Rough figures, taken from calculations and perturbed at random

{"compound": "4H-silicon carbide", "space_group": "P6₃mc", "system": "Al–vacancy defect pair (AlSi–VSi)", "method": "approximate hybrid DFT (HSE06)", "remark": "Al_Si–v_Si(+1) can rearrange into a lower defect; Al_Si–v_Si(0) can rearrange into a lower defect; Al_Si–v_Si can rearrange into a lower defect; at or just beyond a band edge in HSE06", "ε(+1/0) − E_v [eV]": 0.83}
{"compound": "α-gallium nitride", "system": "Ca–Li defect pair (CaGa–LiGa)", "method": "approximate hybrid DFT (HSE06)", "binding energy E_b (energy cost of separating the pair) for Ca_Ga⁻¹ + Li_Ga⁻¹ ⇌ (Ca_Ga–Li_Ga)⁻² [eV]": 0.09}
{"compound": "ZrO2", "space_group": "P21/c", "system": "Ge migration by the interstitial mechanism, monoclinic, charge +4", "method": "approximate DFT (r2SCAN)", "E_mig within the (1 0 0) plane [eV]": 3.16}
{"compound": "Si", "space_group": "Fd-3m", "system": "C migration by the vacancy mechanism, diamond-cubic, on Si's site, paired with a vacancy of Si, charge -1, unpaired electrons: 1", "method": "approximate DFT (r2SCAN)", "three-dimensional migration energy [eV]": 2.25}
{"compound": "o-hafnium oxide", "space_group": "Pca2₁", "system": "Sr–H defect pair (Sr_Hf–Hᵢ)", "method": "approximate hybrid DFT (HSE06)", "remark": "the host may rearrange around Sr_Hf–H_i(+1)", "ε(+1/-1) − E_v [eV]": 0.62}
{"compound": "corundum (alumina)", "system": "C–Hf defect pair (CO–HfAl)", "method": "approximate hybrid DFT (HSE06)", "remark": "C_O–Hf_Al(+4) may not be converged; the host may rearrange around C_O–Hf_Al(+4)", "binding energy E_b (energy cost of separating the pair) for C_O⁺³ + Hf_Al⁺¹ ⇌ (C_O–Hf_Al)⁺⁴ [eV]": -0.96}
{"compound": "C", "space_group": "Fd-3m", "system": "Sb migration by the vacancy mechanism, diamond-cubic, on C's site, paired with a vacancy of C, charge -1", "method": "approximate hybrid DFT (HSE06)", "remark": "r2SCAN's barrier changed by -0.91 eV from the smaller supercell to the larger, so it may not be converged in the cell's size", "three-dimensional migration energy [eV]": 10.34}
{"compound": "β-Ga2O3", "space_group": "C2/m", "system": "Fe on Ga's site next to Li on Ga's site", "method": "approximate hybrid DFT (HSE06)", "binding energy E_b (energy cost of separating the pair) for Fe_Ga⁺¹ + Li_Ga⁺¹ ⇌ (Fe_Ga–Li_Ga)⁺² [eV]": -0.33}
{"compound": "c-boron nitride", "system": "C–vacancy defect pair (CB–VN)", "method": "approximate hybrid DFT (HSE06)", "remark": "C_B–v_N(-2) can rearrange into a lower defect; the host may rearrange around C_B–v_N(-2); C_B–v_N can rearrange into a lower defect; v_N can rearrange into a lower defect", "binding energy E_b (energy cost of separating the pair) for C_B⁻¹ + Va_N⁻¹ ⇌ (C_B–Va_N)⁻² [eV]": 3.4}
{"compound": "GeO2", "space_group": "P3121", "system": "Pd migration by the interstitial mechanism, α-quartz, charge +2", "method": "approximate hybrid DFT (HSE06)", "E_mig along [0 0 1] [eV]": 0.76}
{"compound": "ZnO", "space_group": "P63mc", "system": "Fe migration by the interstitial mechanism, wurtzite, charge +3, unpaired electrons: 5", "method": "approximate hybrid DFT (HSE06)", "remark": "In r2SCAN a form with the displaced host atom further from the guest, or the host further rearranged, lies up to 0.3 eV below the lowest compact form", "E_mig within the (0 0 1) plane [eV]": 1.34}
{"compound": "bixbyite indium oxide", "space_group": "Ia3̄", "system": "Ge–N defect pair (GeIn–NO)", "method": "approximate hybrid DFT (HSE06)", "remark": "the host may rearrange around Ge_In–N_O(+5); Ge_In–N_O(+5) may not be converged; N_O(+5) may not be converged", "binding energy E_b (energy cost of separating the pair) for Fermi level at the host's own trapped hole's level [eV]": -1.01}
{"compound": "zinc blende cadmium telluride", "space_group": "F4̄3m", "system": "interstitial H diffusion, q = -1", "method": "approximate hybrid DFT (HSE06)", "three-dimensional migration energy [eV]": 1.05}
{"compound": "sphalerite zinc selenide", "system": "zinc divacancy (VZn–VZn)", "method": "approximate hybrid DFT (HSE06)", "remark": "v_Zn–v_Zn can rearrange into a lower defect", "binding energy E_b (energy cost of separating the pair) for Va_Zn⁻² + Va_Zn⁻² ⇌ (Va_Zn–Va_Zn)⁻⁴ [eV]": -2.08}
{"compound": "monoclinic HZO", "space_group": "Pc", "system": "Sc–Sr defect pair (ScHf–SrHf), an ordered alloy", "method": "approximate hybrid DFT (HSE06)", "binding energy E_b (energy cost of separating the pair) for Sc_Hf⁰ + Sr_Hf⁰ ⇌ (Sc_Hf–Sr_Hf)⁰ [eV]": 0.63}
{"compound": "rock salt magnesium oxide", "system": "Li–Sc defect pair (LiMg–ScMg)", "method": "approximate hybrid DFT (HSE06)", "binding energy E_b (energy cost of separating the pair) for Li_Mg⁰ + Sc_Mg⁺¹ ⇌ (Li_Mg–Sc_Mg)⁺¹ [eV]": 0.14}
{"compound": "monoclinic IGZO", "space_group": "P2/m", "system": "Sn–Sn defect pair (SnGa–SnGa), an ordered alloy", "method": "approximate hybrid DFT (HSE06)", "binding energy E_b (energy cost of separating the pair) for E_F at the VBM [eV]": -0.29}
{"compound": "alpha-quartz SiO2", "space_group": "P3221", "system": "Mg on Si's site next to Mg on Si's site", "method": "approximate hybrid DFT (HSE06)", "remark": "Mg_Si–Mg_Si(-4) may not be converged; Mg_Si–Mg_Si can rearrange into a lower defect", "binding energy E_b (energy cost of separating the pair) for Mg_Si⁻² + Mg_Si⁻² ⇌ (Mg_Si–Mg_Si)⁻⁴ [eV]": -2.76}
{"compound": "wurtzite AlN", "space_group": "P63mc", "system": "Hf on Al's site next to interstitial H", "method": "approximate hybrid DFT (HSE06)", "binding energy E_b (energy cost of separating the pair) for neutral pair from neutral constituents [eV]": 3.38}
{"compound": "alpha-SnO", "space_group": "P4/nmm", "system": "Ga on Sn's site next to interstitial H", "method": "approximate hybrid DFT (HSE06)", "binding energy E_b (energy cost of separating the pair) for Ga_Sn⁻¹ + Hᵢ⁺¹ ⇌ (Ga_Sn–Hᵢ)⁰ [eV]": 2.19}
{"compound": "GaAs", "space_group": "F-43m", "system": "Zr migration by the vacancy mechanism, zinc-blende, on Ga's site, paired with a vacancy of Ga, charge -2", "method": "approximate hybrid DFT (HSE06)", "three-dimensional migration energy [eV]": 2.55}
{"compound": "rhombohedral lanthanum aluminate", "system": "Hf–vacancy defect pair (HfAl–VAl)", "method": "approximate hybrid DFT (HSE06)", "remark": "the host may rearrange around Hf_Al–v_Al(+2); the host may rearrange around Hf_Al–v_Al(+1)", "ε(+2/+1) − E_v [eV]": 0.39}
{"compound": "molybdenite (molybdenum disulfide)", "space_group": "P6₃/mmc", "system": "P–Ta defect pair (PS–TaMo)", "method": "approximate hybrid DFT (HSE06)", "binding energy E_b (energy cost of separating the pair) for P_S⁻¹ + Ta_Mo⁻¹ + 2 h⁺ ⇌ (P_S–Ta_Mo)⁰ [eV]": -0.13}
{"compound": "anatase titanium dioxide", "space_group": "I4₁/amd", "system": "interstitial Ar diffusion, q = 0", "method": "approximate hybrid DFT (HSE06)", "three-dimensional migration energy [eV]": 0.42}
{"compound": "bixbyite scandium oxide", "space_group": "Ia3̄", "system": "vacancy-mediated Sn diffusion on the Sc sublattice, q = -2", "method": "approximate hybrid DFT (HSE06)", "three-dimensional migration energy [eV]": 2.44}